compound; space group; case; functional; remark; result
tin dioxide; P4_2/mnm; tin-site aluminum; an ML model of the study of a defect (r2SCAN, against HSE06's band edges, with one trapped carrier's self-interaction removed); further charges may be stable; defect formation enthalpy at mid-gap EF under the growth conditions most favourable to the defect 1.75 eV
ordered AlSb0.75As0.25; P-43m; antimony-site tellurium, in the growth that favours it most; ML-r2SCAN+rVV10 with HSE06 band edges; further charges may be stable; defect formation energy E^f for a mid-gap Fermi level 0.20 eV
RuSb2; Pnnm; Au on Sb's site, in the growth that favours it most; ML-r2SCAN with HSE06 band edges; further charges may be stable; defect formation energy E^f for a mid-gap Fermi level 1.93 eV
AuN2Te; P-1; missing tellurium atom, in the growth that favours it most; ML-r2SCAN+rVV10 with HSE06 band edges; further charges may be stable; defect formation energy E^f for a mid-gap Fermi level 1.71 eV
Bi3MnS6; P2_1/m; sulfur-site fluorine, in the growth that favours it most; ML-r2SCAN with HSE06 band edges; further charges may be stable; defect formation energy E^f for a mid-gap Fermi level 0.14 eV
ordered Ge0.5Si0.5; F-43m; germanium-site antimony, in the growth that favours it most; ML-r2SCAN with HSE06 band edges; further charges may be stable; defect formation energy E^f for a mid-gap Fermi level 0.84 eV
ordered Cd0.75Zn0.25S; P-43m; nickel interstitial defect, in the growth that favours it most; ML-r2SCAN+rVV10 with HSE06 band edges; further charges may be stable; defect formation energy E^f for a mid-gap Fermi level 1.54 eV
GeSc2Te4; Imma; interstitial scandium, in the growth that favours it most; ML-r2SCAN with HSE06 band edges; further charges may be stable; defect formation energy E^f for a mid-gap Fermi level 1.49 eV
In2O4Zn; P3_121; missing oxygen atom, in the growth that favours it most; ML-r2SCAN with HSE06 band edges; further charges may be stable; defect formation energy E^f for a mid-gap Fermi level -1.21 eV
Al2GaSb3; Cc; gallium-site phosphorus, in the growth that favours it most; ML-r2SCAN+rVV10 with HSE06 band edges; further charges may be stable; defect formation energy E^f for a mid-gap Fermi level 2.16 eV
Ba2In5P5; Pnma; Ge on P's site, in the growth that favours it most; ML-r2SCAN+rVV10 with HSE06 band edges; further charges may be stable; defect formation energy E^f for a mid-gap Fermi level 0.02 eV
Al5Cu3LiNbTe12; Amm2; tellurium-site fluorine, in the growth that favours it most; ML-r2SCAN+rVV10 with HSE06 band edges; further charges may be stable; defect formation energy E^f for a mid-gap Fermi level 2.17 eV
AgMg2InTe4; I-42m; Sn on In's site, in the growth that favours it most; ML-r2SCAN+rVV10 with HSE06 band edges; further charges may be stable; defect formation energy E^f for a mid-gap Fermi level 0.62 eV
potassium metaphosphate; P2_1/c; oxygen-site chlorine, in the growth that favours it most; ML-r2SCAN with HSE06 band edges; further charges may be stable; defect formation energy E^f for a mid-gap Fermi level 1.62 eV
RbNa2NiO2; I4/mmm; Ho on Na's site, in the growth that favours it most; ML-r2SCAN with HSE06 band edges; further charges may be stable; defect formation energy E^f for a mid-gap Fermi level 3.09 eV
B2Se4Sr; Cc; strontium-site potassium, in the growth that favours it most; ML-r2SCAN+rVV10 with HSE06 band edges; further charges may be stable; defect formation energy E^f for a mid-gap Fermi level -0.26 eV
Ga4TiO8; C2/m; interstitial Ni, in the growth that favours it most; ML-r2SCAN with HSE06 band edges; further charges may be stable; defect formation energy E^f for a mid-gap Fermi level -0.42 eV
F8Pb2Tc; C2/m; interstitial fluorine, in the growth that favours it most; ML-r2SCAN with HSE06 band edges; further charges may be stable; defect formation energy E^f for a mid-gap Fermi level 0.50 eV
MgSb2O4; P42/mbc; Cl on O's site, in the growth that favours it most; ML-r2SCAN with HSE06 band edges; further charges may be stable; defect formation energy E^f for a mid-gap Fermi level 0.95 eV
OSc2Se2; R3m; scandium-site vanadium, in the growth that favours it most; ML-r2SCAN+rVV10 with HSE06 band edges; further charges may be stable; defect formation energy E^f for a mid-gap Fermi level 0.71 eV
GeLi6Lu2O11Pd3; Cmcm; interstitial germanium, in the growth that favours it most; ML-r2SCAN with HSE06 band edges; further charges may be stable; defect formation energy E^f for a mid-gap Fermi level 5.70 eV
GeO6SrTe; P312; tellurium-site carbon, in the growth that favours it most; ML-r2SCAN with HSE06 band edges; further charges may be stable; defect formation energy E^f for a mid-gap Fermi level 4.90 eV
InKTe2; R-3m; missing tellurium atom, in the growth that favours it most; ML-r2SCAN+rVV10 with HSE06 band edges; further charges may be stable; defect formation energy E^f for a mid-gap Fermi level 0.68 eV
GeO8Ti3; C222; germanium-site hafnium; an ML model of the study of a defect (r2SCAN, against HSE06's band edges); further charges may be stable; defect formation enthalpy at mid-gap EF under the growth conditions most favourable to the defect 0.23 eV